Estimates, from a fitted model

The ML-estimated bulk modulus K of Br5 Cl5 Si1 has a value of 8.2 GPa.
Take the ML-estimated bulk modulus of H2 Se1 to be 8.8 GPa.
In the case of La5 N1 O10, the room-temperature ML-estimated bulk modulus is 105 gigapascals.
For the model, Ba1 Fe5 K1 O11 gets an ML-estimated bulk modulus B of 90 GPa.
The room-temperature ML-estimated bulk modulus of Zn0.74Fe0.036Ni0.144Mg0.08Al1.99O4 is 170 GPa.
The ML-estimated modulus of compression of K1 O6 Si2 Sm1 is close to 64 GPa.